Estimates, from a fitted model

ML-estimated band gap E_g [electronvolts]:
La$_4$Ti(SeO)$_4$ | 0.51
Lu$_2$Se$_3$ (lutetium(III) selenide) | 2.41
N$_5$Sb$_3$ | 1.69
Sb2S5Zn2 | 2.00
orthorhombic K$_{1.96}$Ag$_{0.04}$HgTe$_2$ (Ibam, no. 72) | 1.74
Rb3V2PSe11 | 1.27
Rb2PtN2 | 1.18
CsYb$_{0.95}$Er$_{0.05}$ZnS$_3$ | 2.67
RbPr$_{0.9}$Sm$_{0.1}$Se$_2$ | 2.84
orthorhombic Ga$_2$Ge$_2$S$_5$ (Pna2$_1$, no. 33) | 2.41
K$_{0.5}$Na$_{0.5}$O$_2$ | 1.76
C8N8Se5 | 3.56
LaGaCo$_2$O$_6$ | 1.18
InHg4As4.68Cl1.32 | 1.19
Mg3O21RbV7 | 2.49
CdIn4Sn2S9 | 1.75